Rough figures, taken from calculations and perturbed at random.

Turning to Sr3P4(010) with a GeSb2Te4(0001) overlayer, the approximate r2SCAN+rVV10 with HSE06 band edges CBM of GeSb2Te4 relative to Sr3P4 amounts to about -0.90 eV.
In approximate r2SCAN+rVV10 with HSE06 band edges, the CBM of MgSiAs2 relative to As2S3 associated with As2S3(010) with a MgSiAs2(101) overlayer is -0.58 eV.
Approximate r2SCAN+rVV10 with HSE06 band edges puts the CBM of AlN relative to CdP2 for CdP2(100) with an AlN(11-20) overlayer at 2.0 eV.
When cubic ZnS(100) with a t-HfO2(100) overlayer is treated with approximate r2SCAN+rVV10 with HSE06 band edges, the CBM of HfO2 relative to ZnS is about 1.16 eV.
According to approximate r2SCAN+rVV10 with HSE06 band edges, the CBM of GeTe relative to MoS2 for rhombohedral MoS2(0001) with a cubic GeTe(111) overlayer equals about 0.43 eV.
Property: CBM of SiO2 relative to TeO3; system: TeO3(10-11) with a SiO2(101) [I-42d] overlayer; approximate r2SCAN+rVV10 with HSE06 band edges value: about 4.29 eV.
With the approximate r2SCAN+rVV10 with HSE06 band edges functional, the CBM of MoSe2 relative to AlGa3N4 for AlGa3N4(010) [wurtzite (11-20)] with a MoSe2(0001) overlayer works out to about -1.5 eV.
The predicted CBM of CuAlSe2 relative to InSe for rhombohedral InSe(0001) with a CuAlSe2(110) overlayer, using approximate r2SCAN+rVV10 with HSE06 band edges, is 0.56 eV.
Based on approximate r2SCAN+rVV10 with HSE06 band edges, the CBM of InGaN2 relative to TaVO5 for Pmc21 InGaN2(110) [wurtzite (10-10)] on Pnma TaVO5(100) is estimated at 0.69 eV.
